Q: What does ML-r2SCAN give for the crystalline Ru3Rh/a-SiO2 interface (remark: a learned potential made the glass)?
A: The unrelaxed work of separation is 0.6 J/m².

Q: What does ML-r2SCAN+rVV10 give for amorphous Si0.57Te0.43O2 (remark: a learned potential made the glass)?
A: The Young's modulus is 54 GPa.